Properties predicted by machine learning for possibly hypothetical materials.

[ML-HSE06 on a learned potential's paths] BaS (Fm-3m), S migration by the interstitial mechanism, path: the easiest: migration energy ΔE_m = 0.41 eV
[ML-r²SCAN+rVV10 with HSE06 band edges] tetragonal CaHCl (001) deposited on cubic Li2S (110): hole barrier from CaHCl into Li2S = -1.28 eV
[ML-HSE06 on a learned potential's paths] Ti7Sr2O16 (R-3, No. 148), migration of the oxygen vacancy, ion charge: -2, path: the easiest: migration energy ΔE_m = 0.86 eV
[ML-r²SCAN+rVV10] Na5H29I2O24 (P-1, No. 2): ΔH_f = -1.10 eV atom⁻¹
[an ML model of a dielectric-dependent hybrid + SOC] junction between Bi0.5Y0.5ScO3 and Ba0.5Ca0.5Zr0.25Hf0.75O3, (001) orientation, at the in-plane lattice constant of SrTiO3 (remark: this method failed a lab check): hole barrier from Y0.5Bi0.5ScO3 into Ba0.5Ca0.5Zr0.25Hf0.75O3 = 1.54 eV
[ML-r²SCAN+rVV10] glassy P7Se93 (remark: a learned potential made the glass): E_form = 0.09 eV atom⁻¹
[ML-r²SCAN with HSE06 band edges] PaPrBa2O6 (Fm-3m, No. 225), Th_Pr, in the growth that favours it most (remark: further charges may be stable): formation energy (E_F = E_g/2) = -1.21 eV
[ML-r²SCAN with HSE06's shift] glassy Ga7Ge26Se35S32 (remark: a learned potential made the glass; this method failed a lab check): estimated band gap energy by the Tauc method = 1.78 eV
[ML-HSE06 with spin-orbit coupling where it matters, averaged at 300 K, over all directions] LaPO3 (Imma, No. 74), carriers: holes: direction-averaged hole mass from HSE06 = 1.03 m₀
[ML-r²SCAN+rVV10] C12H13N3O6 (Pca2_1, No. 29): electron effective mass = 9.3 m₀
[ML-r²SCAN+rVV10 with HSE06 band edges] R-3m Bi4Se3(0001) on Fm-3m CaS(100) (remark: this method failed a lab check): barrier height Φ_Bn = 2.17 eV
[ML-hybrid DFT (HSE06)] Pt7Sr2O18 (P-1, No. 2): estimated E_g = 0.20 eV